# A fitted model's guesses for known or invented materials (not simulated directly)

We ran ML-r2SCAN meta-GGA on Ir2CoSi (space group Cmcm) and found that its plasma frequency is 4.13 eV.
We ran ML-r2SCAN meta-GGA on LaPt2Cu5 (space group R-3m) and found that its plasma frequency is 4.16 eV.
When YSi8Zn4 (space group I4/mmm) is calculated with ML-r2SCAN meta-GGA, the plasma frequency is 4.13 eV.
When Hf2Nb2C3 (space group R-3m) is calculated with ML-r2SCAN meta-GGA, the plasma energy in r2SCAN is 3.88 eV.
When BaMg2Ga6 (space group Immm) is calculated with ML-r2SCAN meta-GGA, the plasma frequency is 3.98 eV.
We ran ML-r2SCAN meta-GGA on BaLaNi2Ge4 (space group Amm2) and found that its plasma frequency is 3.93 eV.
When ZrNbFe4 (space group F-43m) is calculated with ML-r2SCAN meta-GGA, the plasma frequency is 3.56 eV.
We ran ML-r2SCAN meta-GGA on CoZnSn (space group Cmcm) and found that its plasma frequency is 3.40 eV.
When Sr3Co2PdO9 (space group P-3m1) is calculated with ML-r²SCAN+U, the plasma frequency is 2.12 eV.
We ran ML-r2SCAN meta-GGA on BaPdAuIn (space group R3m) and found that its plasma frequency is 5.16 eV.
When Ca4ScS5 (space group I4/mmm) is calculated with ML-r²SCAN+rVV10, the plasma frequency is 2.32 eV.
We ran ML-r2SCAN meta-GGA on Ca4PtAu3 (space group P4/mmm) and found that its plasma frequency is 5.92 eV.